Estimated by a model fitted to DFT

crystal	method	remark	result
Mg3NF3 (100) on a CdSiAs2 (101) substrate	surrogate r2SCAN+rVV10	-	work of interfacial separation 0.4 J/m²
Sc2C (0001) on a hexagonal BN (0001) substrate	surrogate r2SCAN+rVV10	this method failed a lab check: work of separation	work of interfacial separation 0.7 J/m²
I-42d CuAlS2(110) on P42/nmc HfO2(100)	surrogate r2SCAN+rVV10	-	work of interfacial separation 1.9 J/m²
Fm-3m GeTe(111) on Pnma BaBr2(001)	surrogate r2SCAN+rVV10	-	work of interfacial separation 0.3 J/m²
Ca (100) on a SrSnO3 (010) substrate	surrogate r2SCAN+rVV10	this method failed a lab check: work of separation	work of interfacial separation 3.4 J/m²
Ir (110) on a SrPd5 (0001) substrate	surrogate r2SCAN+rVV10	-	work of interfacial separation 4.4 J/m²
PtGe2 (110) on a RuS2 (100) substrate	surrogate r2SCAN+rVV10	this method failed a lab check: work of separation	work of interfacial separation 1.3 J/m²
PtTe (0001) on a LaB6 (111) substrate	surrogate r2SCAN+rVV10	-	work of interfacial separation 0.8 J/m²
KBr (110) on an AgCd2GaS4 (100) substrate	surrogate r2SCAN+rVV10	-	work of interfacial separation 0.4 J/m²
PtIn2 (111) on a ThIr5 (0001) substrate	surrogate r2SCAN+rVV10	-	work of interfacial separation 3.1 J/m²
Os (0001) deposited on W-terminated W2B (001)	surrogate r2SCAN+rVV10	this method has passed no lab check, and failed one on pairs that react	work of separation (WoS) 6.3 J/m²
Fm-3m CaO(100) on Fm-3m BaS(100)	surrogate r2SCAN+rVV10	-	work of interfacial separation 0.4 J/m²
hexagonal NbN (10-11) on a CuAl (10-1) substrate	surrogate r2SCAN+rVV10	-	work of interfacial separation 3 J/m²
Ti3SiC2 (0001) on a CaAl4O7 (110) substrate	surrogate r2SCAN+rVV10	this method failed a lab check: work of separation	work of interfacial separation 2.4 J/m²
Au (001) deposited on LaAlO3 (10−10)	surrogate r2SCAN+rVV10	this method failed a lab check: a work of adhesion's change between two substrates	work of separation (WoS) 0.8 J/m²
hexagonal Co (10-10) on a ScNiSb (100) substrate	surrogate r2SCAN+rVV10	this method failed a lab check: work of separation	work of interfacial separation 2.5 J/m²
CuAu (110) on a NbSb2 (001) substrate	surrogate r2SCAN+rVV10	-	work of interfacial separation 2.6 J/m²
Co (0001) deposited on B-terminated Mo2B (001)	surrogate r2SCAN+rVV10	this method has passed no lab check, and failed one on pairs that react	work of separation (WoS) 4.5 J/m²
PdGa (100) on a Zr3Si (100) substrate	surrogate r2SCAN+rVV10	-	work of interfacial separation 3.1 J/m²
NdGa2 (0001) on a ZrIr3 (111) substrate	surrogate r2SCAN+rVV10	-	work of interfacial separation 3.8 J/m²
monoclinic BiVO4 (11-1) on an AgCu2PS4 (010) substrate	surrogate r2SCAN+rVV10	-	work of interfacial separation 0.4 J/m²
LaRh (010) on a Rb2S (110) substrate	surrogate r2SCAN+rVV10	this method failed a lab check: work of separation	work of interfacial separation 0.5 J/m²
Th (111) on a TiGe2 (111) substrate	surrogate r2SCAN+rVV10	-	work of interfacial separation 2.8 J/m²
I41/amd CaCrO4(110) on Pn-3m Cu2O(111)	surrogate r2SCAN+rVV10	-	work of interfacial separation 1.1 J/m²